Surrogate-model predictions

Si-I, nearest-neighbor pair of a Li interstitial and S in place of one Si atom by ML-predicted HSE06 (remark: shallow levels aren't counted) → ε(+2/+1) above the valence band maximum 0.06 eV
wurtzite BeO, S at a site normally held by O next to Be at a site normally held by O by surrogate HSE06 (remark: shallow levels aren't counted) → transition level above valence band (-1/-2) 5.88 eV
ceria (CeO2) (Fm-3m), H_i interstitial beside the oxygen vacancy by ML-estimated HSE06 (remark: shallow levels aren't counted) → thermodynamic charge transition level (+3/+1) from the valence band 2.19 eV
monoclinic HfO2 (P21/c), substitutional phosphorus on the oxygen sublattice paired with an Y_Hf substitution by surrogate HSE06 (remark: shallow levels aren't counted) → +4/+2 ionization level above the VBM 2.16 eV
wurtzite GaN, Mo_Ga substitution beside Al on the Ga site by ML-HSE06 (remark: shallow levels aren't counted) → location of ε(+2/+1) above the valence band edge 1.52 eV
β-Ga2O3, nearest-neighbour pair of a single Li atom replacing Ga and an interstitial Fe atom by estimated HSE06 (remark: shallow levels aren't counted) → energy of the 0/-1 transition above the valence band top 3.24 eV
zinc-blende GaAs, Si on Ga's site next to interstitial Na by estimated HSE06 (remark: shallow levels aren't counted) → (+2/0) level measured from the valence band maximum 1.21 eV
4H-SiC (P63mc), O at a site normally held by Si directly beside substitutional Ga on the Si site by ML-estimated HSE06 (remark: shallow levels aren't counted) → ε(+1/0) referenced to the valence band edge 1.14 eV
zinc-blende ZnS, complex of a single Mg atom replacing Zn and the S monovacancy at nearest-neighbour separation by estimated HSE06 (remark: shallow levels aren't counted) → thermodynamic +2/0 level above the valence band 1.51 eV
zinc-blende ZnSe, extra Cu atom between lattice sites directly beside a single O interstitial by estimated HSE06 (remark: shallow levels aren't counted) → (+1/-1) level measured from the valence band maximum 2.34 eV
rutile TiO2, nearest-neighbor pair of yttrium at a titanium site and sodium substituting for titanium by ML-estimated HSE06 (remark: shallow levels aren't counted) → location of ε(-2/-4) above the valence band edge 0.97 eV
rutile GeO2, substitutional Li on the Ge site and Fe occupying one Ge site side by side by ML-estimated HSE06 (remark: shallow levels aren't counted) → transition level above valence band (-1/-2) 1.62 eV
bulk 2H-WS2, nearest-neighbor pair of an extra, interstitial Cl atom and Si in place of one W atom by surrogate HSE06 (remark: shallow levels aren't counted) → 0/-1 level, VBM-referenced 0.18 eV
α-Al2O3 (R-3c), Ca on Al's site next to F on O's site by surrogate HSE06 (remark: shallow levels aren't counted) → thermodynamic 0/-2 level above the valence band 7.73 eV
beta-Si3N4, S_N-Be_i complex by ML-predicted HSE06 (remark: shallow levels aren't counted) → transition level above valence band (+1/-1) 4.15 eV
wurtzite AlN (P63mc), Ga substituting for Al paired with Ta at an Al site by ML-HSE06 (remark: shallow levels aren't counted) → position of the +1/0 level above the VBM 4.34 eV
bixbyite In2O3, nearest-neighbor pair of a Cu interstitial and a Mo_In substitution by ML-estimated HSE06 (remark: shallow levels aren't counted) → ε(+2/+1) above the valence band maximum 2.44 eV
orthorhombic Si2N2O, Ta_Si-W_Si complex by ML-HSE06 (remark: shallow levels aren't counted) → (+2/+1) level measured from the valence band maximum 2.14 eV
alpha-quartz SiO2 (P3221), 1NN complex of B at a site normally held by Si with the Cu_Si substitutional defect by ML-estimated HSE06 (remark: shallow levels aren't counted) → transition level for 0/-1 relative to the VBM 1.59 eV
monoclinic ZrO2, 1NN complex of Fe on the Zr sublattice with Ba occupying one Zr site by ML-estimated HSE06 (remark: shallow levels aren't counted) → location of ε(+1/0) above the valence band edge 0.7 eV
tetragonal rutile SnO2, Ge atom occupying a Sn site next to Mg replacing a Sn atom by surrogate HSE06 (remark: shallow levels aren't counted) → location of ε(-1/-2) above the valence band edge 1.47 eV
litharge-type SnO, Al_Sn-Sc_Sn complex by ML-estimated HSE06 (remark: shallow levels aren't counted) → transition level above valence band (0/-1) 0.56 eV
2H-MoS2 (P63/mmc), chlorine in place of one sulfur atom next to a tungsten atom occupying a molybdenum site by ML-estimated HSE06 (remark: shallow levels aren't counted) → (+1/0) level measured from the valence band maximum 0.82 eV
wurtzite ZnO (P63mc), Mo on Zn's site next to Na on Zn's site by ML-predicted HSE06 (remark: shallow levels aren't counted) → transition level above valence band (+1/0) 2.32 eV
cubic Y₂O₃ (No. 206), vanadium in an interstitial position neighboring a substitutional F impurity at the O site by ML-predicted hybrid DFT (HSE06) (remark: shallow levels aren't counted) → E(4+/3+) - E_VBM 1.94 eV
zircon-type HfSiO4, 1NN complex of F at a site normally held by O with Si at a site normally held by Hf by estimated HSE06 (remark: shallow levels aren't counted) → transition level above valence band (0/-1) 4.81 eV
Hf0.5Zr0.5O2 in hafnia's polar orthorhombic form, with Hf and Zr in alternate (001) planes, Be_Zr substitution paired with an extra, interstitial Zr atom by surrogate HSE06 (remark: shallow levels aren't counted) → -1/-2 level, VBM-referenced 4.96 eV
cubic diamond (C), Si atom occupying a C site paired with a Sn atom occupying a C site by estimated HSE06 (remark: shallow levels aren't counted) → +2/+1 charge-state transition energy above the VBM 0.2 eV
zinc-blende CdTe, In_Cd-Si_Te complex by estimated HSE06 (remark: shallow levels aren't counted) → position of the +1/-1 level above the VBM 0.41 eV